Approximate values: calculated results with some random noise added.

Modelling the O-doped Mo Σ13(134) GB (interstitial site 3) with approximate r2SCAN (Ansatz, relaxing), one finds that the segregation energy per defect is -2.07 eV.
If approximate DFT (r2SCAN) is used for Ga-vacancy-assisted migration of Ga-site La in GaP (q=-3) (remark: The r2SCAN search in 216 sites also met a path whose top is at only about 2.2 eV), the resulting three-dimensional migration energy is 2.76 eV.
If you need the migration barrier ΔE_m in all three dimensions (upper limit) for In_i migration in ZnO (q=+3) (remark: r2SCAN's barrier changed by +0.34 eV from the smaller supercell to the larger, so it may not be converged in the cell's size), approximate DFT (r2SCAN) gives 1.8 eV.
Note that the approximate hybrid DFT (HSE06) (1−/2−) thermodynamic transition level above the valence band edge for a pair made of Mg replacing Si and Ga replacing Si (Mg_Si–Ga_Si) in quartz (SiO2) (No. 154) is about 3.79 eV.
For W(110) on KCl(001) (rock salt structure), approximate r2SCAN+rVV10 with HSE06 band edges gives the electron barrier height as about 2.48 eV.
Within the approximate r2SCAN+rVV10 with HSE06 band edges approximation, the valence band offset E_v(Rb2PtS2) − E_v(Nb2Se9) for the Rb2PtS2(011) (Immm)/Nb2Se9(010) (P-1) interface takes the value 0.22 eV.
Density functional theory with approximate DFT (r2SCAN) puts the (3+/0) thermodynamic transition level above the valence band edge for a pair made of the H interstitial and N replacing O (H_i–N_O) in bixbyite Y2O3 at 0.36 eV.
This section concerns interfacial S occupying As or P lattice sites in the In0.5Ga0.5P/GaAs(001) heterostructure (2D concentration of 1.56×10¹⁴ atoms per cm²), whose segregation energy from bulk GaAs in approximate hybrid DFT (HSE06) is -0.2 eV.
Result for a pair made of a vacant O site and Hf replacing Al (Va_O–Hf_Al) in theta-Al2O3, approximate DFT (r2SCAN) level, (1+/0) thermodynamic transition level above the valence band edge: about 3.58 eV.
Our approximate DFT (r2SCAN) estimate of the ΔE (interface interstitial minus main interface site) for interstitial fluorine at the interface of germanium grown on (111)-oriented silicon (2D concentration of 1.95×10¹⁴ atoms per cm²) (remark: another sort of site lies lower) is about -0.01 eV.
The short answer is that the approximate r2SCAN with HSE06 band edges hole barrier height for the zirconium monosilicide/beryllium telluride (110) interface (remark: this method failed a lab check: a barrier's change between two contacts on one III–V crystal; this method failed a lab check: a barrier's change between two nitrides or other such compounds on Si or Ge) is 0.7 eV.
In this work, the hole barrier height for the PtSn(10-11) (P6_3/mmc)/barium hydride iodide (001) (P4/nmm) interface (remark: this method failed a lab check: a barrier's change between two metals on one substrate) at the approximate r2SCAN+rVV10 with HSE06 band edges level is about 2.12 eV.
